Formula  Symmetry  System  Theory  Remark  Transition level above valence band (+1/0) [eV]
AgInTeSe  Cc  Pb on In's site  ML-r2SCAN+rVV10 with HSE06 band edges  further charges may be stable  0.5
InScS3  P2_1/m  In antisite on the Sc site (In(Sc))  ML-HSE06 hybrid DFT  further charges may be stable  0.1
AlN  P6_3mc  Co at the Al position (Co(Al))  ML-HSE06 hybrid DFT  further charges may be stable  0.7
CaGa2As2  R-3m  Se at the As position (Se(As))  ML-HSE06 hybrid DFT  further charges may be stable  0.4